Properties predicted by machine learning for possibly hypothetical materials (not simulated directly):

We ran ML-r2SCAN meta-GGA on a crystalline OsN/amorphous Al2O3 gate stack, with 7 O/nm² at the interface (remark: a learned potential made the glass) and found that its unrelaxed work of separation is 2.3 J/m².

When Ni3Al on amorphous ZrO2 is calculated with ML-r2SCAN meta-GGA (remark: a learned potential made the glass), the unrelaxed work of separation is 2.0 J/m².

When a crystalline ZrAlN2/amorphous ZrO2 gate stack, with 4.5 O/nm² at the interface is calculated with ML-r2SCAN meta-GGA (remark: a learned potential made the glass), the unrelaxed work of separation is 5.4 J/m².

When a PdSi/amorphous ZrO2 gate stack, with 2 O/nm² at the interface is calculated with ML-r2SCAN meta-GGA (remark: a learned potential made the glass), the unrelaxed work of separation is 2.8 J/m².

We ran ML-r2SCAN meta-GGA on a Bi3Ir/amorphous ZrO2 gate stack, with 2 O/nm² at the interface (remark: a learned potential made the glass) and found that its unrelaxed work of separation is 1.1 J/m².

We ran ML-r2SCAN meta-GGA on a crystalline CdV/amorphous HfO2 gate stack (remark: a learned potential made the glass) and found that its unrelaxed work of separation is 1.9 J/m².

We ran ML-r2SCAN meta-GGA on crystalline MoWC2 on amorphous Al2O3 (remark: a learned potential made the glass) and found that its unrelaxed work of separation is 1.0 J/m².

When a crystalline ZrN/amorphous SiO2 gate stack is calculated with ML-r2SCAN meta-GGA (remark: a learned potential made the glass), the unrelaxed work of separation is 1.4 J/m².

When a crystalline HfAlN2/amorphous HfSiO4 gate stack is calculated with ML-r2SCAN meta-GGA (remark: a learned potential made the glass), the unrelaxed work of separation is 2.4 J/m².

When a crystalline Cd3Al/amorphous HfO2 gate stack is calculated with ML-r2SCAN meta-GGA (remark: a learned potential made the glass), the unrelaxed work of separation is 1.1 J/m².

We ran ML-r2SCAN meta-GGA on a BiW/amorphous HfSiO4 gate stack (remark: a learned potential made the glass) and found that its unrelaxed work of separation is 0.1 J/m².

When a Zn3Cd/amorphous ZrO2 gate stack is calculated with ML-r2SCAN meta-GGA (remark: a learned potential made the glass), the unrelaxed work of separation is 0.7 J/m².

We ran ML-r2SCAN meta-GGA on a Bi3Co/amorphous Al2O3 gate stack (remark: a learned potential made the glass) and found that its unrelaxed work of separation is 0.2 J/m².

We ran ML-r2SCAN meta-GGA on a Nb3Sb/amorphous HfO2 gate stack (remark: a learned potential made the glass) and found that its unrelaxed work of separation is 1.2 J/m².

We ran ML-r2SCAN meta-GGA on a largely disordered LaMo/amorphous ZrO2 gate stack, with 7 O/nm² at the interface (remark: a learned potential made the glass) and found that its unrelaxed work of separation is 3.8 J/m².

When a crystalline Fe3Nb/amorphous ZrO2 gate stack, with 2 O/nm² at the interface is calculated with ML-r2SCAN meta-GGA (remark: a learned potential made the glass), the unrelaxed work of separation is 3.3 J/m².

We ran ML-r2SCAN meta-GGA on a largely disordered LuPt/amorphous Al2O3 gate stack (remark: a learned potential made the glass) and found that its unrelaxed work of separation is 3.5 J/m².

When Fe3Ba on amorphous HfO2 is calculated with ML-r2SCAN meta-GGA (remark: a learned potential made the glass), the unrelaxed work of separation is 2.0 J/m².

When a Bi3Rh/amorphous ZrO2 gate stack is calculated with ML-r2SCAN meta-GGA (remark: a learned potential made the glass), the unrelaxed work of separation is 0.1 J/m².

We ran ML-r2SCAN meta-GGA on an Y3Zn/amorphous HfO2 gate stack (remark: a learned potential made the glass) and found that its unrelaxed work of separation is 3.8 J/m².

We ran ML-r2SCAN meta-GGA on Hf3V on amorphous Al2O3 with 7 O/nm² between them (remark: a learned potential made the glass) and found that its unrelaxed work of separation is 2.6 J/m².

When a V3Y/amorphous ZrO2 gate stack is calculated with ML-r2SCAN meta-GGA (remark: a learned potential made the glass), the unrelaxed work of separation is 4.0 J/m².

When a largely disordered La3Cu/amorphous HfSiO4 gate stack is calculated with ML-r2SCAN meta-GGA (remark: a learned potential made the glass), the unrelaxed work of separation is 3.2 J/m².

When a N3Nb/amorphous ZrO2 gate stack is calculated with ML-r2SCAN meta-GGA (remark: a learned potential made the glass), the unrelaxed work of separation is 2.0 J/m².